Estimates from a network trained on simulations for materials that may not exist (not calculations):

With ML-r2SCAN+rVV10, we obtain for C6H12MgN4O9S2 (space group P-1) a cohesive energy per atom of 4.53 eV atom⁻¹.

Calculations on monoclinic La8Ni3Ir (space group Cm, no. 8) with ML-r²SCAN yield a ρλ along the worst axis of 39.0 ×10⁻¹⁶ Ω m².

With ML-r2SCAN+rVV10, we obtain for rhombohedral WAs2Te2 (space group R3m, no. 160) an estimated band gap volume deformation potential of 1.95 eV.

With ML-r2SCAN+rVV10, we obtain for C16H12ZrI2O4 (space group Cc) a tensile modulus of 12.1 GPa.

With ML-r²SCAN, we obtain for tetragonal V4NbRu (space group P4/mmm, no. 123) a volume-specific absorption cross-section σ_abs/V of a small sphere in H₂O (700–1350 nm) of 3.65 μm²/μm³.

With ML-HSE, we obtain for AgHgLaSe3 (space group C2221) an estimated minimum direct energy gap of 1.42 eV.

Calculations on tetragonal RhIrZn2 (space group P4/mmm, no. 123) with ML-r²SCAN yield a DOS(E_F) (with SOC) of 0.534 per eV per atom.

With ML-r2SCAN+rVV10, we obtain for Sc3GeSe2 (space group P21212) an RMS Fermi velocity of 4.52 ×10⁵ m/s.